Values estimated by a neural network for known or invented materials:

crystal & symmetry & system & theory & remark & result \\
\hline
amorphous As$_{32}$Ga$_3$Te$_{65}$ & - & - & an ML model of a learned potential & - & mass density (ρ) 5.48 g/cm3 \\
BiO(VO$_4$) & C2/c & - & ML-r2SCAN+rVV10 & - & predicted electronic band gap 1.48 eV \\
amorphous Sn44Te43S13 & - & - & ML-r2SCAN+rVV10 & a learned potential made the glass & mass density (ρ) 5.62 g/cm3 \\
cobalt ruthenium boride Co$_2$RuB$_3$ & P$\bar{6}$2m & (20$\bar{2}$1) surface plane & ML-r2SCAN & - & work function 4.97 eV \\
AuGeAs & C2 & Sn-for-As substitution, in the growth that favours it most & ML-r2SCAN with HSE06 band edges & further charges may be stable & midgap formation energy 0.63 eV \\
Ag$_3$PO$_4$(010) surface & Pmn2$_1$ & from the bulk band edges & ML-r2SCAN & - & VBM depth below vacuum 5.84 eV \\
film of Pt(001) on ZnWO$_4$(010) (wolframite type) & - & - & ML-r2SCAN+rVV10 with HSE06 band edges & - & Schottky barrier height for electrons 1.19 eV \\
Mo3Os on β-Ga2O3(010) & - & - & ML-r2SCAN with HSE06 band edges & this method failed a lab check & Schottky barrier height for electrons 0.42 eV \\
TiVSiC(10$\bar{1}$0) surface & P$\bar{3}$m1 & - & ML-r2SCAN & - & surface energy per unit area 2.01 J m⁻² \\
iron tantalum oxide FeTaO$_4$ & Cmmm & (100) surface plane & ML-RPBE & - & DFT (RPBE) adsorption energy for Cl* 0.69 eV \\
potassium erbium molybdenum oxide K$_5$ErMo$_4$O$_{16}$ & C2/c & (11$\bar{1}$) surface plane & ML-r2SCAN & - & surface energy per unit area 0.34 J m⁻² \\
interface of In$_{0.0625}$Al$_{0.75}$Ga$_{0.1875}$N with Ga$_{0.9375}$In$_{0.0625}$N, strained to AlN (0001) & - & - & ML-HSE06 + spin-orbit coupling & this method failed a lab check & conduction band offset of the second layer with respect to the first layer -0.87 eV \\